Surrogate-model predictions for real and hypothetical materials (not calculations).

- (20$\bar{2}$1)-oriented AcSi$_{2}$ surface (P6/mmm): ML-DFT-r2SCAN E$_{vac}$ − E$_{F}$ 3.46 eV
- ScZnSi (F$\bar{4}$3m): ML-DFT-r2SCAN shear elastic modulus 38.8 GPa
- Ru$_{3}$Be gate on amorphous HfO$_{2}$: ML-DFT-r2SCAN (remark: a learned potential made the glass) unrelaxed W$_{sep}$ 2.51 J m⁻²
- SiSe$_{2}$ (P$\bar{3}$m1), substitutional aluminum impurity at the silicon site, Δμ at the growth limit of lowest defect ΔH$_{f}$: ML-r2SCAN+rVV10 with HSE06 band edges (remark: further charges may be stable) formation energy (E$_{F}$ = E$_{g}$/2) 0.14 eV
- MoIr/AlAs(110) Schottky junction: ML-r2SCAN with HSE06 band edges (remark: this method failed a lab check) n-SBH 0.73 eV
- SiS$_{2}$ (I$\bar{4}$2d), substitutional boron impurity at the silicon site, Δμ at the growth limit of lowest defect ΔH$_{f}$: ML-r2SCAN with HSE06 band edges (remark: further charges may be stable) formation energy (E$_{F}$ = E$_{g}$/2) 0.47 eV
- monoclinic TaAs$_{2}$(100)/cubic PbTiO$_{3}$(100) stack: ML-r2SCAN+rVV10 (remark: this method failed a lab check) interfacial work of separation 1.31 J m⁻²
- (0001)-oriented MoS surface (P$\bar{6}$m2): ML-DFT-r2SCAN oxygen adsorption energy calculated with the r²SCAN functional -0.96 eV
- Cs$_{4}$K$_{2}$Ca$_{9}$Th$_{3}$F$_{36}$ (P2$_{1}$): ML-DFT-r2SCAN shear elastic modulus 23.2 GPa
- K$_{12}$Ga$_{3}$In$_{11}$O$_{26}$ (R3): ML-DD-r2SCANH with spin-orbit coupling estimated bandgap 3.82 eV
- Y$_{2}$MnAlC (P4/mmm): ML-DFT-r2SCAN Drude plasma frequency 2.70 eV
- GaAs$_{1-x}$Sb$_{x}$ (x = 0.125)–ZnSe heterointerface, strained to GaAs (110): ML-HSE06 + SOC (remark: this method failed a lab check) valence band offset ΔE$_{v}$ (positive if lower in the second layer) 1.19 eV
- BaZn$_{2}$P$_{2}$ (P4$_{2}$mc), substitutional cobalt impurity at the phosphorus site, Δμ at the growth limit of lowest defect ΔH$_{f}$: ML-r2SCAN with HSE06 band edges (remark: further charges may be stable) formation energy (E$_{F}$ = E$_{g}$/2) 1.91 eV
- Zr3In3AgPN9 (Cmm2): ML-DFT-HSE06 estimated bandgap 1.75 eV
- largely disordered LaNi gate on amorphous Al$_{2}$O$_{3}$: ML-DFT-r2SCAN (remark: a learned potential made the glass) unrelaxed W$_{sep}$ 3.37 J m⁻²
- Au$_{2}$ZnSiS$_{4}$ (Pmn2$_{1}$), neutral sulfur vacancy, S-rich conditions: ML-DFT-HSE06 formation energy E$_{f}$ 1.85 eV